Estimates from a network trained on simulations for possibly hypothetical materials (not calculations)

Cu2GeSe3 (Pnma), (010) facet by an ML model of the study of adsorption in HSE06+D4 (starting from r2SCAN's structures) => adsorption energy of H by HSE06+D4 0.45 eV
La3PdAg3 (Imm2), (010) facet by ML-RPBE => adsorption energy of H by RPBE -0.54 eV
BaCdGe2P4 (I-4), (100) surface by ML-RPBE => adsorption energy of H by RPBE 0.01 eV
Y3Ga5 (Pnma), (101) facet by ML-r2SCAN meta-GGA => adsorption energy of H2O by r2SCAN -1.00 eV
Sr4GeTeS (Cc), (110) facet by an ML model of the study of adsorption in HSE06+D4 (starting from r2SCAN+rVV10's structures) => adsorption energy of H by HSE06+D4 -0.30 eV
Sc4PtGe3 (Pmm2), (110) surface by ML-r2SCAN meta-GGA => adsorption energy of N by r2SCAN -1.36 eV
CoBe3 (Fm-3m), (311) facet by ML-RPBE => adsorption energy of CH3 by RPBE 0.33 eV
Na9Ti2MnO12 (Pnnm), (112) facet by an ML model of the study of adsorption in HSE06 (starting from r2SCAN's structures) => adsorption energy of NH3 by HSE06 -1.19 eV
Gd3FeO6 (Cmc2_1), (110) facet by an ML model of the study of adsorption in HSE06+D4 (starting from r2SCAN's structures) => adsorption energy of N by HSE06+D4 2.29 eV
Ba2LaF6 (Immm), (121) facet by an ML model of the study of adsorption in HSE06+D4 (starting from r2SCAN's structures) => adsorption energy of CO by HSE06+D4 -0.88 eV
Mo16PdGe4C8S8 (I-4m2), (112) facet by an ML model of the study of adsorption in HSE06+D4 (starting from r2SCAN's structures) => adsorption energy of O by HSE06+D4 0.05 eV
Sc2AgS (Cmcm), (110) facet by ML-RPBE => adsorption energy of CO by RPBE -1.26 eV
Co4PdSe8 (F-43m), (111) facet by ML-r2SCAN meta-GGA => adsorption energy of F by r2SCAN 0.00 eV
PrEu2GaCu2Pd3 (I4/mmm), (213) facet by ML-RPBE => adsorption energy of OH by RPBE -1.54 eV
Sr2PtH6 (Cmce), (010) surface by an ML model of the study of adsorption in HSE06+D4 (starting from r2SCAN+rVV10's structures) => adsorption energy of H by HSE06+D4 0.49 eV
spinel V2AlO4 (Fd-3m), (100) facet by ML-RPBE => adsorption energy of H by RPBE -0.63 eV
CoGeTe4 (P-3m1), (10-13) facet by ML-RPBE => adsorption energy of OH by RPBE 0.71 eV
BaAlC (R-3m), (0001) facet by an ML model of the study of adsorption in HSE06 (starting from r2SCAN's structures) => adsorption energy of CO by HSE06 -0.94 eV
Ta4V2Pd15Au3 (Cmmm), (041) facet by an ML model of the study of adsorption in HSE06 (starting from r2SCAN's structures) => adsorption energy of O by HSE06 -1.16 eV
BaAuSb (P-6m2), (10-11) facet by an ML model of the study of adsorption in HSE06+D4 (starting from r2SCAN's structures) => adsorption energy of O by HSE06+D4 0.00 eV
Ni5Pd (Pmmn), (010) facet by ML-RPBE => adsorption energy of N by RPBE -0.05 eV
Tm3S2 (P-3m1), (10-11) facet by ML-RPBE => adsorption energy of O by RPBE -3.48 eV
HfIr3Zn2 (Cmmm), (131) facet by ML-r2SCAN meta-GGA => adsorption energy of F by r2SCAN -1.30 eV
BaZnB2O5 (C2), (001) facet by ML-RPBE => adsorption energy of H by RPBE 1.56 eV
RuNbN (P4/nmm), (100) facet by ML-r2SCAN meta-GGA => adsorption energy of O by r2SCAN -1.58 eV
Sc2NbNi9 (P4/mmm), (001) facet by ML-RPBE => adsorption energy of H by RPBE -0.71 eV
TeZn2Si2 (P63/mmc), (20-21) surface by ML-r2SCAN meta-GGA => adsorption energy of NH3 by r2SCAN -1.01 eV
Au6CuSn (R3m), (10-14) surface by ML-RPBE => adsorption energy of H by RPBE 0.21 eV
LiAgCdGeS4 (Pc), (010) facet by an ML model of the study of adsorption in HSE06+D4 (starting from r2SCAN's structures) => adsorption energy of CO by HSE06+D4 -0.43 eV
Zr3RhPt2Al3 (P-62m), (11-21) facet by ML-r2SCAN meta-GGA => adsorption energy of H by r2SCAN -0.96 eV
K3Y2HfS6 (C2/m), (010) facet by ML-RPBE => adsorption energy of OH by RPBE -1.61 eV
BaSc8C4 (P-1), (110) facet by an ML model of the study of adsorption in HSE06+D4 (starting from r2SCAN's structures) => adsorption energy of H by HSE06+D4 -1.28 eV